# Learned estimates of DFT results for real and hypothetical materials (not calculations)

ML-r2SCAN+rVV10 gives a-Ge53S6Si30Te11 (remark: a learned potential made the glass) an energy of formation from the elements of 0.11 eV/atom.
ML-DFT-r2SCAN gives Co60Cr9P16Ta15 metallic glass (remark: a learned potential made the glass) an energy of formation from the elements of -0.12 eV/atom.
ML-DFT-r2SCAN predicts that Hf15Ni59Zr26 metallic glass (remark: a learned potential made the glass) has an energy of formation from the elements of -0.35 eV/atom.
ML-r2SCAN+rVV10 predicts that a-As10In25Se17Ti48 (remark: a learned potential made the glass) has an energy of formation from the elements of -0.49 eV/atom.
ML-r2SCAN+rVV10 gives amorphous Ni51Al29Fe20 oxide (remark: a learned potential made the glass) an energy of formation from the elements of -2.21 eV/atom.
ML-r2SCAN+rVV10 predicts that a-Hf0.76Lu0.24OxNy (N/(N+O) = 0.42) (remark: a learned potential made the glass) has an energy of formation from the elements of -2.87 eV/atom.
ML-DFT-r2SCAN predicts that Hf11Ni54P35 metallic glass (remark: a learned potential made the glass) has an energy of formation from the elements of -0.58 eV/atom.
ML-r2SCAN+rVV10 gives a-Hf0.5Nb0.22La0.19Y0.09O1.97 (remark: a learned potential made the glass) an energy of formation from the elements of -3.58 eV/atom.